Estimated by a model fitted to DFT

When Ir(100) (Fm-3m) grown on CaO2(001) (I4/mmm) is calculated with surrogate r2SCAN+rVV10 (remark: this method failed a lab check: work of separation), the interfacial work of separation is 3.4 J/m². We ran surrogate r2SCAN+rVV10 on AlB2(0001) (P6/mmm) grown on YGe(010) (Cmcm) and found that its interfacial work of separation is 2.7 J/m². When P4/mmm NbIr(110) on P63/mmc Zr3Al3C5(0001) is calculated with surrogate r2SCAN+rVV10, the interfacial work of separation is 3.9 J/m². We ran surrogate r2SCAN+rVV10 on In(101) deposited on N-terminated MoN(11−20) (remark: this method has passed no lab check, and failed one on pairs that react) and found that its interfacial work of separation is 0.9 J/m². When Im-3m V(110) on I-42d CdSnAs2(110) is calculated with surrogate r2SCAN+rVV10 (remark: this method failed a lab check: work of separation), the interfacial work of separation is 2.8 J/m². We ran surrogate r2SCAN+rVV10 on Hf3Ge(100) (P4_2/n) grown on TiN(100) (Fm-3m) and found that its interfacial work of separation is 2.8 J/m². When Cu(111) deposited on BaO(110) is calculated with surrogate r2SCAN+rVV10 (remark: this method failed a lab check: a work of adhesion's change between two substrates), the interfacial work of separation is 1.1 J/m². We ran surrogate r2SCAN+rVV10 on TaGe2(0001) (P6_222) grown on YNiSb(110) (F-43m) (remark: this method failed a lab check: work of separation) and found that its interfacial work of separation is 2.4 J/m². When RbBr(110) (Fm-3m) grown on NdScO3(100) (Pnma) is calculated with surrogate r2SCAN+rVV10, the interfacial work of separation is 0.6 J/m². We ran surrogate r2SCAN+rVV10 on RbSmO2(10-14) (R-3m) grown on Mg3BN3(10-10) (P6_3/mmc) and found that its interfacial work of separation is 1.1 J/m². When Ni2In3(0001) (P-3m1) grown on Nb3Au(111) (Pm-3n) is calculated with surrogate r2SCAN+rVV10, the interfacial work of separation is 3.4 J/m². When ZrTe2(0001) (P-3m1) grown on Cs2S3(110) (Cmc2_1) is calculated with surrogate r2SCAN+rVV10 (remark: this method failed a lab check: work of separation), the interfacial work of separation is 0.3 J/m². We ran surrogate r2SCAN+rVV10 on PtO2(110) (Pnnm) grown on K2PtCl4(001) (P4/mmm) and found that its interfacial work of separation is 0.4 J/m². We ran surrogate r2SCAN+rVV10 on P63/mmc TaS2(0001) on R-3c NaNO3(0001) (remark: this method failed a lab check: work of separation) and found that its interfacial work of separation is 0.2 J/m². We ran surrogate r2SCAN+rVV10 on Al3Sc(111) deposited on SrO(001) (remark: this method failed a lab check: a work of adhesion's change between two substrates) and found that its interfacial work of separation is 0.8 J/m². We ran surrogate r2SCAN+rVV10 on HgIn(01-12) (R-3m) grown on NaF(100) (Fm-3m) (remark: this method failed a lab check: work of separation) and found that its interfacial work of separation is 0.3 J/m². When SrMg(111) (Pm-3m) grown on TiB(101) (Pnma) is calculated with surrogate r2SCAN+rVV10, the interfacial work of separation is 2.3 J/m². We ran surrogate r2SCAN+rVV10 on Ce(111) deposited on TaN-terminated ε-TaN-structured TaN(0001) (remark: this method has passed no lab check, and failed one on pairs that react) and found that its interfacial work of separation is 3.7 J/m². When NbRu(110) (P4/mmm) grown on ScSb(100) (Fm-3m) is calculated with surrogate r2SCAN+rVV10, the interfacial work of separation is 2.5 J/m². When Nb(110) deposited on WO2(111) is calculated with surrogate r2SCAN+rVV10 (remark: this method has passed no lab check, and failed one on pairs that react), the interfacial work of separation is 3.1 J/m². We ran surrogate r2SCAN+rVV10 on PdSi(011) (Pnma) grown on Ba2PbO4(110) (I4/mmm) (remark: this method failed a lab check: work of separation) and found that its interfacial work of separation is 2.1 J/m². We ran surrogate r2SCAN+rVV10 on R-3m NaYS2(0001) on R-3m RbLuS2(0001) and found that its interfacial work of separation is 1.2 J/m². When YOF(0001) (R-3m) grown on AgGaS2(110) (I-42d) is calculated with surrogate r2SCAN+rVV10, the interfacial work of separation is 0.3 J/m². We ran surrogate r2SCAN+rVV10 on YB12(100) (Fm-3m) grown on TaN(10-11) (P-62m) and found that its interfacial work of separation is 3.3 J/m². When MoS2(0001) (P6_3/mmc) grown on Rb2Se(111) (Fm-3m) is calculated with surrogate r2SCAN+rVV10, the interfacial work of separation is 0.3 J/m². We ran surrogate r2SCAN+rVV10 on P63/mmc Mg(10-10) on Cmmm BiTi8O7(010) and found that its interfacial work of separation is 1.2 J/m². When MoO2(100) (P4_2/mnm) grown on HfB2(0001) (P6/mmm) is calculated with surrogate r2SCAN+rVV10, the interfacial work of separation is 4.4 J/m². When R-3m RbTmO2(0001) on C2/c Lu2SiO5(10-1) is calculated with surrogate r2SCAN+rVV10, the interfacial work of separation is 0.4 J/m². We ran surrogate r2SCAN+rVV10 on LuNbO4(010) (C2/c) grown on Ag2BaSnS4(001) (I222) and found that its interfacial work of separation is 0.5 J/m². We ran surrogate r2SCAN+rVV10 on MnPd(110) (P4/mmm) grown on AcH2(111) (Fm-3m) and found that its interfacial work of separation is 2 J/m². We ran surrogate r2SCAN+rVV10 on BiGaO3(100) (Pcca) grown on TiO2(101) (I4_1/amd) and found that its interfacial work of separation is 1.2 J/m². We ran surrogate r2SCAN+rVV10 on Pd2Si(11-21) (P-62m) grown on KLaTe2(01-12) (R-3m) (remark: this method failed a lab check: work of separation) and found that its interfacial work of separation is 0.9 J/m².